Task: estimate the ML-r²SCAN+rVV10 result for In₃Sn₃Ge₂S₈ (I4₁/a).
Answer: shear modulus G 17.1 GPa

Q: What does ML-r²SCAN and r²SCAN+rVV10 give for AgAlOSe (Cc)?
A: The total (electronic + ionic) dielectric constant is 9.7.

Task: estimate the ML-r²SCAN result for the (001) face of cesium yttrium scandium telluride Cs₂YScTe₄ (P2/m).
Answer: surface energy γ 0.33 J m⁻²

Q: What does ML-r²SCAN+rVV10 give for CuPd(110) on B-ended ScB2(11−21) (aluminium diboride structure) (remark: this method failed a lab check)?
A: The interface separation energy is 3.92 J m⁻².

Task: estimate the ML-r²SCAN+rVV10 result for amorphous Al71Ta29 oxide (remark: a learned potential made the glass).
Answer: formation energy -3.15 eV per atom

Q: What does ML-r²SCAN+rVV10 give for amorphous Te₄₉S₃₈Ge₁₃ (remark: a learned potential made the glass)?
A: The material density is 4.40 g/cm^3.

Task: estimate the ML-r²SCAN result for the holmium iron aluminum carbide HoFe₃Al₂C₂ (P3m1).
Answer: plasma frequency ωp 1.91 eV

Task: estimate the ML-optB86b-vdW result for the (010) face of yttrium sulfide YS₃ (Cmcm).
Answer: work function 5.55 eV